Estimated by a model fitted to DFT

{"compound": "GaAs", "system": "Si-Cr pair (Si_As–Cr_i)", "method": "surrogate HSE06", "remark": "shallow levels aren't counted", "(1+/0) level relative to the valence band maximum [eV]": 0.52}
{"compound": "Si2N2O", "space_group": "Cmc21", "system": "Ca on Si's site next to Sc on Si's site", "method": "estimated HSE06", "remark": "shallow levels aren't counted", "(1-/2-) level relative to the valence band maximum [eV]": 2.49}